Estimates from a network trained on simulations for known or invented materials:

Crystal; Space group; Theory; Plasma frequency [eV]
ScHfIrAu; P4mm; ML-r2SCAN; 5.1
ScPd3Zn12; #123; ML-r2SCAN; 5.8
IrAu2; Fm-3m; ML-r²SCAN+rVV10; 6.4
Zn16Ga24Rh15Au5; R-3m; ML-r²SCAN+rVV10; 4.2